Estimates, from a fitted model

Columns: ML-estimated thermal expansion coefficient [10⁻⁶ K⁻¹]; ML-estimated formation enthalpy per atom [eV/atom]; ML-estimated average atomic volume [Å^3]; ML-estimated compression modulus [GPa]; ML-estimated rigidity modulus [GPa]
Fe0.4Co1.6N0.91 is 11.9 -0.05 9.7 210 74
Ba0.05Al2Si2Pb0.95O8 is 4.2 -3.0 13.7 75 38.9
Co2O is 12.2 -0.69 10.4 163 45.2
SbF5 is 26.0 -2.3 15.1 14.2 14.5
Ru0.97Mo0.03O2 is 6.3 -1.1 10.4 274 101
Au2Ru is 11.6 0.22 15.7 198 56
SrClBr is 27.3 -2.7 29 34.9 15.4
SiRu4C4 (P63mc, No. 186) is 6.3 0.06 10.8 261 117
Sr3Cr2Ge3O12 is 8.7 -2.6 12.6 131 67
WNd2N2O11 is 15.6 -1.9 13.0 72 27.6
KZr2Se is 15.4 -0.9 25 56 29.6
IrSe2O8 is 16.4 -0.67 13.8 37.5 22.8
Al2.01SiH0.43O4.4F1.6 is 7.4 -3.4 9.4 153 103
Pt2P0.63Si0.37 is 10.4 -0.51 14.7 209 53
MgTi6GeC4 is 9.1 -0.8 12.7 158 123
Dy0.03Zr0.97C0.94 (Fm-3m, No. 225) is 7.0 -1.1 13.4 220 163